AgCoRhF6 (P312) was studied in ML-r²SCAN+U shifted to the HSE06 gap, where its onset of direct absorption at 10 per μm equals 4.02 eV.
Within ML-r²SCAN shifted to the HSE06 gap, Na3As (P63/mmc, #194) is found to have an onset of direct absorption at 10 per μm of 2.22 eV.